These calculated values have been blurred a little, so none is exact

Q: What does approximate HSE06 give for an oxygen vacancy beside a silicon atom occupying an aluminum site in alpha-Al2O3 (R-3c) (remark: Si_Al–v_O can rearrange into a lower defect; some electrons of Si_Al(-2) may be the host's own)?
A: The complex binding energy for total charge -2 is 2.46 eV.

Q: What does approximate HSE06 give for the O_C-Si_C pair in 4H-SiC?
A: The complex binding energy with E_F at the valence band's top is -0.12 eV.

Q: What does approximate HSE06 give for substitutional N on the O sublattice paired with N replacing an O atom in cubic Y2O3 (Ia-3)?
A: The energy lowering upon pairing, N_O(0) + N_O(+1) → N_O–N_O(+1) is 2.86 eV.

Task: estimate the approximate HSE06 result for one Mg atom in place of a host Si atom adjacent to Al on the Si sublattice in α-quartz SiO2 (remark: the host may rearrange around Al_Si–Mg_Si(0); the host may rearrange around Mg_Si(0)).
Answer: binding energy of the pair in charge state 0 1.92 eV

Task: estimate the approximate HSE06 result for the first-neighbour pair formed by substitutional N on the O site and a single N atom replacing O in wurtzite ZnO (remark: the host may rearrange around N_O–N_O(+3); the host may rearrange around N_O(+3)).
Answer: reaction energy gain for N_O(0) + N_O(+3) → N_O–N_O(+3) 4.14 eV

Task: estimate the approximate HSE06 result for S on O's site next to interstitial O in β-Ga2O3 (remark: S_O–O_i(+2) has rearranged away from the named sites).
Answer: binding energy associated with S_O(+2) + O_i(0) → S_O–O_i(+2) 3.18 eV

Q: What does approximate HSE06 give for the N interstitial immediately neighbouring F substituting for O in monoclinic HfO2 (remark: F_O–N_i can rearrange into a lower defect; N_i can rearrange into a lower defect)?
A: The pair binding energy (F_O(+1) + N_i(-1) → F_O–N_i(0)) is 0.34 eV.

Q: What does approximate HSE06 give for B at a Si site paired with a H atom at an interstitial site in orthorhombic Si2N2O?
A: The binding energy (positive if they attract) (between neutral defects) is 5.14 eV.

Q: What does approximate HSE06 give for a nearest-neighbor pair of an O vacancy and substitutional Mg on the Ti sublattice in anatase TiO2 (I41/amd)?
A: The binding energy (attraction positive) for Mg_Ti(-2) + v_O(+2) → Mg_Ti–v_O(0) is 0.43 eV.

Q: What does approximate HSE06 give for the Al-on-Hf substitution with the Si-on-Hf substitution as its nearest neighbour in HfZrO4 (Pc) (an ordered alloy) (remark: the host may rearrange around Al_Hf–Si_Hf(+2); the host may rearrange around Al_Hf(+1))?
A: The equilibrium binding energy at the host's own trapped hole's level is 0.73 eV.

Task: estimate the approximate HSE06 result for the S_As-S_As pair in CuAu-I ordered InGaAs2 (P-4m2) (an ordered alloy).
Answer: equilibrium binding energy at the conduction band's bottom -0.19 eV

Q: What does approximate HSE06 give for the P_Si-Sn_Ge complex in SiGe, ordered as zinc blende (the real alloy is random) (remark: P_Si–Sn_Ge(+1) can rearrange into a lower defect; P_Si(+1) can rearrange into a lower defect; Sn_Ge(0) can rearrange into a lower defect)?
A: The neutral binding energy is -0.18 eV.

Task: estimate the approximate HSE06 result for substitutional P on the Ge site with P occupying one Ge site as its nearest neighbour in germanium.
Answer: reaction energy gain for P_Ge(+1) + P_Ge(+1) + 2 e⁻ → P_Ge–P_Ge(0) 0.14 eV

Q: What does approximate HSE06 give for a single H interstitial with an empty Sn lattice site as its nearest neighbour in rutile SnO2 (remark: v_Sn–H_i(+1) can rearrange into a lower defect; the host may rearrange around v_Sn–H_i(+1); v_Sn–H_i can rearrange into a lower defect; v_Sn(0) can rearrange into a lower defect; the host may rearrange around v_Sn(0); v_Sn can rearrange into a lower defect)?
A: The binding energy (Fermi level at the valence band's top) is 1.94 eV.

Q: What does approximate HSE06 give for Si on Ga's site next to interstitial H in zinc-blende GaAs?
A: The complex binding energy for total charge 0 is 1.08 eV.

Task: estimate the approximate HSE06 result for the F-on-S substitution in the first coordination shell of C at a site normally held by S in 2H-MoS2.
Answer: pair binding energy at total charge -1 0.65 eV

Q: What does approximate HSE06 give for substitutional fluorine on the oxygen sublattice beside a fluorine atom occupying an oxygen site in rock-salt MgO?
A: The defect-pair binding energy for F_O(+1) + F_O(+1) → F_O–F_O(+2) is -0.44 eV.

Task: estimate the approximate HSE06 result for a Sc_Ga substitution beside S in place of one N atom in wurtzite GaN.
Answer: energy released by the reaction S_N(+1) + Sc_Ga(0) → S_N–Sc_Ga(+1) -0.18 eV

Task: estimate the approximate HSE06 result for the first-neighbour pair formed by substitutional Zn on the Ga site and the Zn-on-Ga substitution in zinc-blende GaSb.
Answer: binding energy when E_F lies at mid-gap -0.36 eV

Q: What does approximate HSE06 give for Sb occupying one Ge site paired with F on the O sublattice at nearest-neighbour distance in rutile GeO2 (P42/mnm)?
A: The binding energy for F_O(+1) + Sb_Ge(+1) → F_O–Sb_Ge(+2) is -0.94 eV.

Task: estimate the approximate HSE06 result for In on Si's site next to interstitial Co in silicon.
Answer: equilibrium binding energy at mid-gap 0.73 eV

Task: estimate the approximate HSE06 result for N substituting for O beside La in place of one Hf atom in hafnon, HfSiO4 (remark: the host may rearrange around La_Hf–N_O(+3)).
Answer: pair binding energy (La_Hf(-1) + N_O(+4) → La_Hf–N_O(+3)) 2.04 eV

Task: estimate the approximate HSE06 result for magnesium in place of one boron atom next to a vacant nitrogen site in bulk hexagonal BN.
Answer: complex binding energy for total charge -2 3.14 eV

Q: What does approximate HSE06 give for the 1NN complex of Cl at a site normally held by S with Cl occupying one S site in sphalerite (ZnS)?
A: The energy lowering upon pairing, Cl_S(+1) + Cl_S(+1) → Cl_S–Cl_S(+2) is -0.54 eV.

Task: estimate the approximate HSE06 result for the F_O-V_O complex in hexagonal La2O3.
Answer: binding energy associated with F_O(+1) + v_O(+1) → F_O–v_O(+2) -0.55 eV

Task: estimate the approximate HSE06 result for the first-neighbour pair formed by the Si_Al substitutional defect and a vacancy left by a missing N atom in wurtzite AlN (remark: Si_Al–v_N(-4) may not be converged).
Answer: fixed-charge binding energy for Si_Al(-1) + v_N(-2) + e⁻ → Si_Al–v_N(-4) 2.31 eV

Q: What does approximate HSE06 give for Sn replacing an In atom paired with Zn at an In site in bixbyite In2O3 (remark: the host may rearrange around Zn_In(+1))?
A: The Fermi-level-dependent binding energy at the host's own trapped hole's level is -0.32 eV.

Q: What does approximate HSE06 give for a complex of Mg substituting for In and a missing P atom in ZB InP?
A: The binding energy of the complex formed via Mg_In(-1) + v_P(+1) → Mg_In–v_P(0) is 0.82 eV.

Task: estimate the approximate HSE06 result for the Na-on-Cd substitution as a nearest neighbour of Ga at a site normally held by Cd in zinc-blende CdTe.
Answer: neutral binding energy 1.63 eV

Task: estimate the approximate HSE06 result for the C-on-O substitution next to the F_O substitutional defect in monoclinic ZrO2.
Answer: binding energy with the Fermi level at mid-gap -0.43 eV

Q: What does approximate HSE06 give for B occupying one C site and the C interstitial on neighbouring sites in cubic diamond (C)?
A: The complex binding energy with E_F at the valence band's top is 3.09 eV.